Machine-learning estimates, not calculations

Compound, Symmetry, System, Functional, Result
4H-SiC, P63mc, 1NN complex of one F atom in an interstitial position with the Na interstitial, surrogate HSE06, fixed-charge binding energy for F_i(-1) + Na_i(+1) → F_i–Na_i(0) 0.86 eV
wurtzite AlN, -, nearest-neighbor pair of Zn in place of one Al atom and Si replacing an Al atom, estimated HSE06, binding energy (positive if they attract) (Si_Al(+1) + Zn_Al(0) → Si_Al–Zn_Al(+1)) 0.16 eV